| compound | space group | theory | optical dielectric constant (imaginary part, 633 nm) |
|---|---|---|---|
| Yb2PdAl | Fm-3m | ML-DFT (r2SCAN) | 9.4 |
| Mn<sub>2</sub>TiCu | P4/mmm | ML-DFT (r2SCAN) | 20.7 |